A neutral Ge vacancy defect in CoGe in Pm$\bar{3}$m, No. 221 (at the Ge-rich extreme) was studied in ML-r²SCAN, where its formation energy E$_f$ equals -0.77 eV.
Within ML-r²SCAN, CuAu7(SeO3)8 in P-1 is found to have a shear modulus of 12.1 GPa.